Rough figures, taken from calculations and perturbed at random.

For the Ni host with Tc solute at T = 650 K, we find the approximate r2SCAN solute segregation energy at the strongest trapping site to be -0.22 eV.
If approximate r2SCAN is used for the Ni host with Tl solute at T = 500 K, the resulting solute segregation energy at the strongest trapping site is -1.3 eV.
Question: For the Pd host with Os solute at T = 500 K, what is the solute segregation energy at the strongest trapping site in approximate r2SCAN? Answer: about -0.69 eV.
If approximate r2SCAN is used for the W host with Sr solute at T = 850 K, the resulting solute segregation energy at the strongest trapping site is -3.40 eV.
The entry for the Pd host with P solute at T = 400 K records the approximate r2SCAN solute segregation energy at the strongest trapping site as about -1.97 eV.
Estimated solute segregation energy at the strongest trapping site for Cu in Ni at 600 K (approximate r2SCAN): -0.15 eV.
Density functional theory with approximate r2SCAN puts the solute segregation energy at the strongest trapping site for Pb in Ni at 900 K at -1.6 eV.
